Properties predicted by machine learning for known or invented materials

1. monoclinic Ca4MnAlF16 in C2/m, #12: ML-r2SCAN m_h* along c 7 m_0
2. monoclinic La6Fe3Ag2Sb3Pd3 in P2_1, #4: ML-r2SCAN interband contribution to ε_2 at 1.5 eV 21
3. Y2Pt3Ge in P63/mmc: ML-r2SCAN Poisson ratio 0.32
4. tetragonal ordered BeSn0.5Si0.5As2 in I-4, #82: ML-r2SCAN+rVV10 and r2SCAN polaron binding energy for holes 5 meV